Estimated by a model fitted to DFT

crystal & functional & remark & W$_{sep}$ [J/m²] \\
\hline
tetragonal WSi$_{2}$(001) grown on tetragonal BaTiO$_{3}$(100) & ML-estimated r2SCAN+rVV10 & this method failed a lab check: work of separation & 1.84 \\
AlB2-type ThNi$_{2}$(10$\bar{1}$0) grown on cubic Nb$_{3}$Pt(110) & ML-estimated r2SCAN+rVV10 & - & 5.07 \\
rock-salt NiO(100) grown on tetragonal SnO$_{2}$(110) & ML-estimated r2SCAN+rVV10 & - & 1.44 \\
trigonal Rb$_{2}$PtC$_{2}$(10$\bar{1}$0) grown on cubic CuCl(110) & ML-estimated r2SCAN+rVV10 & - & 0.49 \\